Cs7Na7Li8BeSb8 [R3] by ML-hybrid DFT (HSE06) -> estimated band gap 1.67 eV
NaK2RhBr6 [C2/c] by ML-hybrid DFT (HSE06) -> estimated band gap 2.78 eV
Al9Ga2BN12 [P21/c] by ML-hybrid DFT (HSE06) -> estimated band gap 4.74 eV
Sn(SH)2S [Imm2] by ML-hybrid DFT (HSE06) -> estimated band gap 1.98 eV
Cs4(CN)I3 [R3m] by ML-hybrid DFT (HSE06) -> estimated band gap 5.21 eV
PbTi2SnS6 [P21] by ML-hybrid DFT (HSE06) -> estimated band gap 1.02 eV
YAuSb2 [Amm2] by ML-hybrid DFT (HSE06) -> estimated band gap 0.00 eV
Ba5ZrN4F2 [Amm2] by ML-hybrid DFT (HSE06) -> estimated band gap 1.81 eV
(NH4)2Cd(NH3)2(C2O4)Br2 [P2/c] by ML-hybrid DFT (HSE06) -> estimated band gap 5.15 eV
NaAg3Zr2O6 [C2/m] by ML-hybrid DFT (HSE06) -> estimated band gap 3.45 eV
Na5Cu3O6 [P1] by ML-hybrid DFT (HSE06) -> estimated band gap 1.95 eV
Ba2TeOsO6 [R3m] by ML-hybrid DFT (HSE06) -> estimated band gap 1.43 eV
CoPaO4 [P2/m] by ML-hybrid DFT (HSE06) -> estimated band gap 2.68 eV
CrTiO2(OH)2 [Pmn21] by ML-hybrid DFT (HSE06) -> estimated band gap 2.81 eV
BaCdSn2P4 [I-4] by ML-G0W0 with spin-orbit coupling -> estimated band gap 1.14 eV
CsAgMgTe2 [I-4m2] by ML-hybrid DFT (HSE06) -> estimated band gap 2.37 eV